Machine-learning estimates (not calculations).

At the ML-r2SCAN level, La₇YMg₂Cu [P3̄m1] shows an ωp of 2.4 eV. According to ML-r2SCAN, La₄Fe₃C₅ [C2/m] has an average linear thermal expansivity at T = 300 K of 7 10⁻⁶/K. At the ML-DD-RSH-CAM level, a Se monovacancy (V_Se) in ordered AgGaS₀.₅Se₁.₅ [C2] (remark: further charges may be stable) shows an acceptor ionization energy (-1/0) of 1.6 eV. At the ML-r2SCAN level, Mn₃Pt on a-ZrO₂, interfacial oxygen 7 nm⁻² (remark: a learned potential made the glass) shows a work of adhesion Wad for rigid separation of 2.8 J/m². At the ML-r2SCAN+rVV10 with HSE06 band edges level, the PbI₂(0001) (P6₃mc) [4H polytype]/SmSF(001) (P4/nmm) heterojunction (remark: 4f levels left out) shows a band offset VBM(PbI₂) − VBM(SmSF) of 0.3 eV. At the ML-r2SCAN level, SrCaAgZn [Amm2] shows a G of 13 GPa. According to ML-r2SCAN+rVV10, Si₂₂.₁Bi₁₃.₅O₆₄.₄ glass (remark: a learned potential made the glass) has an energy of formation ΔEf of -2.4 eV/atom. At the ML-r2SCAN+rVV10 level, CaPuBr₆ (2L) (remark: this method failed a lab check) shows an energy per unit area required to separate the layers of 0.22 J/m².